{"formula": "NiIn on top of amorphous ZrO2", "xc": "ML-r2SCAN meta-GGA", "remark": "a learned potential made the glass; this method failed a lab check", "effective gate work function φm,eff [eV]": 4.03}
{"formula": "W3Nb on top of amorphous Al2O3, with 2 O/nm² at the interface", "xc": "ML-r2SCAN meta-GGA", "remark": "a learned potential made the glass; this method failed a lab check", "effective gate work function φm,eff [eV]": 4.16}
{"formula": "crystalline MoW on top of amorphous HfO2", "xc": "ML-r2SCAN meta-GGA", "remark": "a learned potential made the glass; this method failed a lab check", "effective gate work function φm,eff [eV]": 3.95}
{"formula": "crystalline AlZn on amorphous HfO2 with 4.5 O/nm² between them", "xc": "ML-r2SCAN meta-GGA", "remark": "a learned potential made the glass; this method failed a lab check", "effective gate work function φm,eff [eV]": 3.63}
{"formula": "Mo3In on top of amorphous ZrO2, with 7 O/nm² at the interface", "xc": "ML-r2SCAN meta-GGA", "remark": "a learned potential made the glass; this method failed a lab check", "effective gate work function φm,eff [eV]": 4.56}
{"formula": "SnHf on top of amorphous ZrO2", "xc": "ML-r2SCAN meta-GGA", "remark": "a learned potential made the glass; this method failed a lab check", "effective gate work function φm,eff [eV]": 3.75}
{"formula": "Os3Rh on top of amorphous ZrO2", "xc": "ML-r2SCAN meta-GGA", "remark": "a learned potential made the glass; this method failed a lab check", "effective gate work function φm,eff [eV]": 4.56}
{"formula": "crystalline V3ZrC4 on top of amorphous HfO2", "xc": "ML-r2SCAN meta-GGA", "remark": "a learned potential made the glass; this method failed a lab check", "effective gate work function φm,eff [eV]": 4.37}
{"formula": "Ru3Mo on top of amorphous ZrO2, with 4.5 O/nm² at the interface", "xc": "ML-r2SCAN meta-GGA", "remark": "a learned potential made the glass; this method failed a lab check", "effective gate work function φm,eff [eV]": 4.68}
{"formula": "TiSi3 on amorphous SiO2", "xc": "ML-r2SCAN meta-GGA", "remark": "a learned potential made the glass; this method failed a lab check", "effective gate work function φm,eff [eV]": 4.26}
{"formula": "crystalline Ta3Pt on amorphous HfO2 with 4.5 O/nm² between them", "xc": "ML-r2SCAN meta-GGA", "remark": "a learned potential made the glass; this method failed a lab check", "effective gate work function φm,eff [eV]": 4.04}
{"formula": "Sb3Mo on top of amorphous SiO2", "xc": "ML-r2SCAN meta-GGA", "remark": "a learned potential made the glass; this method failed a lab check", "effective gate work function φm,eff [eV]": 4.44}